PbFe3(SbO4)(SO4)(OH)6 in R3m, at 300 K by ML-r²SCAN+U → lattice thermal conductivity along the c axis 1.21 W/m-K
IrPd$_2$In$_3$ in P4/mmm by ML-DFT (r2SCAN) → E$_{form}$ (SOC) -0.43 eV per atom
SbMnTi$_2$O$_6$ in R3 by ML-r²SCAN+U → energy of the next same-spin conduction band above the lowest conduction band 0.04 eV
As$_3$Ga$_8$Ni$_3$ in Immm by ML-DFT (r2SCAN) → interband ε$_2$ at 1.25 eV 36.1
Co$_2$FeO$_3$ in Cmc2$_1$ by ML-HSE06+D3 → energetic preference for ferromagnetism over the lowest-lying alternative ordering -84 meV per magnetic atom
La$_3$RhIr in C2/m by ML-DFT (r2SCAN) → reflectivity at 550 nm 46.0 %
SrCu$_3$Ge$_2$ in P4$_2$/m by ML-DFT (r2SCAN) → real permittivity ε′ at 633 nm -1.7
Ca$_8$AlGa$_7$H$_{40}$ in P3 by ML-DFT (r2SCAN) → below-bandgap Fresnel reflectance 0.098